Estimates, from a fitted model

ML-estimated volume per atom [Å³/atom]:
ZnH4N2Cl2F4: 12.3
Ag2ZnGeSe4: 24
LiBa4CuO4(SiO3)2 (#121): 14.9
Ti5Sn3P: 17.6
TbTi2F11: 14.0
Rb2PrO3: 21
ReH5C5N0.6Br0.4ClO4: 12.7
Ce0.94Eu0.06O1.925: 13.4
KNd2CuSe4: 27
Ba3B2O6: 15.8
Si12Bi: 21
CaRe2H6CN2O10: 12.2
MnTeCO5: 13.1
Hf4Cu4O3 (#15): 13.4
SrZnGaF7: 13.0
Rb2Al2Cd2SiS8: 26
MnIn: 18.1
LiNiGe: 13.7
K2LiErF6: 14.5
C11H5ClF2: 11.3
Bi5BrO10 (#14): 16.6
AgCrPbS3: 20
Cs2Te2Mo3O23: 17.3
RbLa2IrO6 (#14): 15.2
Sr0.8Ca0.8La1.37Sc0.03Mn2O7: 12.4
Rb3Zr7TaCl20: 26
Na4Nb11Fe2O20F: 11.8
K2Mn3Zn2F12: 13.8
TlSbAs2S6: 25
ZnIn4O9H5: 10.1
CeAg2Sn: 23
Ba2P2FeHO9: 13.3